According to ML-r²SCAN, amorphous (TiO$_2$)$_{0.942}$(Y$_2$O$_3$)$_{0.058}$ (remark: a learned potential made the glass) has an ε$_s$ of 30.8.